Machine-learning estimates, not calculations

formula; symmetry; system; method; result
4H-SiC; P63mc; Be on Si's site next to W on Si's site; ML-HSE06; binding energy (positive if they attract) (between neutral defects) 3.85 eV
monoclinic HfO2; P21/c; Sr on Hf's site next to interstitial Cr; ML-predicted HSE06; binding energy (positive if they attract) (Sr_Hf(-2) + Cr_i(+2) → Sr_Hf–Cr_i(0)) 1.42 eV
theta-Al2O3; -; (N_O + Ta_Al) complex; estimated HSE06; binding energy (positive if they attract) (N_O(0) + Ta_Al(+2) → N_O–Ta_Al(+2)) 0.02 eV